Neural-network predictions:

With ML-r2SCAN+rVV10, we obtain for Fm-3m CoSi2(110) on Pmmn Ag3Sn(100) a CPD of 0.41 eV. With ML-r2SCAN, we obtain for ScMn5Zn6Ga2Ag2 (Cmmm) an elastic tensor component C11 of 156 GPa. With ML-r2SCAN shifted to the HSE06 gap, we obtain for Ba3Ac2TeO9 (P-1) a birefringence at a wavelength of 589 nm of 0.0128. With ML-r2SCAN, we obtain for Ga2Os2PtO7 (Pm) a highest magnetic moment on any atom of 0.49 μB. Calculations on BaN (C2/m) with ML-r2SCAN yield a B/G of 1.92. Calculations on Cu at the Mg position in magnesium germanium nitride (Pna21) with ML-r2SCAN with HSE06 band edges (remark: further charges may be stable) yield a (+/0) CTL below the CBM of 3.65 eV. Calculations on Sr5IrIn4 (P4/mmm) with ML-r2SCAN yield a transverse sound velocity of 1.78 km s⁻¹. With ML-r2SCAN, we obtain for NbNi9Zn2 (P4/mmm) an atomization energy per atom with SOC of 4.39 eV/atom. Calculations on Ba3AuAs (C2/m) with ML-r2SCAN+rVV10 yield an elastic tensor component C11 of 31 GPa. Calculations on In2Hf3S6 (C2/m) with ML-r2SCAN yield an imaginary dielectric function ε2 (interband only) at 0.75 eV of 6.5. With ML-HSE06 + SOC, we obtain for the Zn0.9375Cd0.0625S0.375Te0.625–Al0.1875Ga0.8125P heterointerface, coherently strained to (001)-oriented AlP a predicted Eg(Zn0.9375Cd0.0625S0.375Te0.625) of 1.43 eV. With ML-r2SCAN, we obtain for Fe64PtSi63 (Pm-3m) a Fermi-level spin polarization magnitude of 1.7 %. With ML-r2SCAN+U, we obtain for Ba12Ti8O27 (P-1) an incompressibility K of 103 GPa. With ML-r2SCAN+rVV10, we obtain for Ta (110) on top of Pd2Si (11−21) (Fe2P structure) an interface spacing of 2.02 Å. Calculations on Lu3Zr5Ga4Si6 (P1) with ML-r2SCAN yield a highest phonon frequency ω_max of 374 1/cm. With ML-r2SCAN, we obtain for WMoB4 (Pmmn) a Ranganathan–Ostoja-Starzewski anisotropy index of 0.160. Calculations on InAg5F8 (I-4m2) with ML-r2SCAN yield a total magnetic moment per atom of 0.000 μ_B/atom. Calculations on MgF2 (101) [P42/mnm] on a V2O5 (001) [P21/m] substrate with ML-r2SCAN+rVV10 with HSE06 band edges yield a conduction band offset Ec(MgF2) − Ec(V2O5) of 5.98 eV. Calculations on YZnAsSe (R-3m) (T/K = 300) with ML-r2SCAN+rVV10 yield a median relaxation time τ of the heat carriers of 17.5 ps. With ML-r2SCAN, we obtain for EuMg2O6 (P-31m) a Debye temperature from the mean phonon frequency of 668 K. With ML-r2SCAN+U shifted to the HSE06 gap, we obtain for Mn2Cu3Ru(PO4)6 (R3) a birefringence at a wavelength of 589 nm of 0.39. With ML-r2SCAN+rVV10 shifted to the HSE06 gap, we obtain for AgBi2SbSe5 (Cmc21) an index of refraction at 589 nm of 5.02. Calculations on Sr2PdNiP2 (P-6m2) with ML-r2SCAN yield a ħω of the lowest plasmon of 13.1 eV. Calculations on Ni2IrPt2 (R-3m) with ML-r2SCAN yield a hyperbolic bandwidth of 0.000 eV. Calculations on GaBr2F (Pnna) with ML-r2SCAN+rVV10 shifted to the HSE06 gap yield a threshold energy for direct absorption of 10 per micrometer of 5.19 eV. With ML-r2SCAN, we obtain for Ba4Sr2Si3Po12 (R3) an Eg (r2SCAN, no SOC) of 1.11 eV. Calculations on TiIr7 (Fm-3m) with ML-r2SCAN yield an imaginary dielectric function ε2 (interband only) at 5 eV of 8.38. Calculations on WMnCoSi (F-43m) with ML-r2SCAN yield an imaginary dielectric function ε2 (interband only) at 2 eV of 28.4. Calculations on Ta3TiC (C2/m) with ML-r2SCAN yield a Ranganathan–Ostoja-Starzewski anisotropy index of 0.39. With ML-r2SCAN, we obtain for Ac2Pt3Y8 (R-3m) a vibrational contribution to the free energy at 200 K of -21.2 meV per atom. With ML-r2SCAN, we obtain for V5Pd2C3 (R-3m) an average interband ε₂ between 800 and 2500 nm of 50.8. With ML-r2SCAN + SOC, we obtain for CsAcSiS4 (P31) a r²SCAN bandgap including SOC of 3.46 eV.